ML-r2SCAN predicts that a neutral oxygen monovacancy in ZrPbO4 in I41/a has a net moment change per monovacancy (ΔM_vac) of -0.002 Bohr magnetons.

ML-r²SCAN+U gives YbMg8Nb3O12 in P-3m1 a ρ_calc of 5.66 g cm⁻³.